| crystal | symmetry | case | theory | result |
|---|---|---|---|---|
| NiAu₂Te₂ (010) | Ibam | - | an ML model of the study of adsorption in HSE06 (starting from r²SCAN's structures) | adsorption energy of S by HSE06 0.82 eV |
| FeZrSe₃ (011̄8) | R3̄ | - | ML-r2SCAN | adsorption energy of H by r2SCAN 0.34 eV |
| PtCo | Pnma | (011) surface | an ML model of the study of adsorption in HSE06+D4 (starting from r²SCAN's structures) | adsorption energy of CO by HSE06+D4 -1.67 eV |
| SrCa₂Al₆ (112̄4) | P6/mmm | - | an ML model of the study of adsorption in HSE06 (starting from r²SCAN's structures) | adsorption energy of H by HSE06 -0.61 eV |
| Te | P3121 | (10-10) surface | ML-RPBE | adsorption energy of H by RPBE 0.80 eV |
| Zn2CdSe3 | Cc | (010) surface | an ML model of the study of adsorption in HSE06+D4 (starting from r²SCAN's structures) | adsorption energy of H by HSE06+D4 1.55 eV |
| BeIn₂SnP₄ (100) | I4̄ | - | ML-r2SCAN | adsorption energy of F by r2SCAN -1.38 eV |
| Sc13Hf3 | Amm2 | (102) surface | an ML model of the study of adsorption in HSE06 (starting from r²SCAN's structures) | adsorption energy of H by HSE06 -1.32 eV |